Rough figures, taken from calculations and perturbed at random.

Checked the approximate HSE06 energy barrier for three-dimensional migration for Ru migration by the interstitial mechanism in BN (F-43m, zinc-blende, charge +2) and got about 3.85 eV.
Going by approximate r2SCAN, the E_mig along [0 0 1] for H migration by the interstitial mechanism in Ru (P63/mmc, hcp) should be 0.4 eV.
System: Mn diffusing interstitially in polar orthorhombic HfO2 (Pca2_1, charge state +3, unpaired electrons: 4) (remark: r2SCAN's barrier changed by +0.44 eV from the smaller supercell to the larger, so it may not be converged in the cell's size); functional: approximate HSE06; E_mig along [0 0 1]: about 2.17 eV.
Density functional theory with approximate HSE06 puts the energy barrier for three-dimensional migration for v_O-mediated S_O diffusion in zircon-type ZrSiO4 (I4_1/amd, charge state +2) at 2.52 eV.
The approximate r2SCAN prediction for the energy barrier for three-dimensional migration of Hf diffusing interstitially in zinc-blende BAs (F-43m, charge state 0) is about 2.47 eV.
With exchange and correlation described by approximate r2SCAN, the energy barrier for three-dimensional migration for v_B-mediated Y_B diffusion in zinc-blende BAs (F-43m, charge state -3) (remark: In r2SCAN the search met a form with two or more host atoms on other elements' sites, 1.8 eV under the path's top) is about 3.87 eV.
The approximate r2SCAN result for the E_mig along [0 0 1] of K diffusing interstitially in orthorhombic Si2N2O (Cmc2_1, charge state +1) is 1.12 eV.
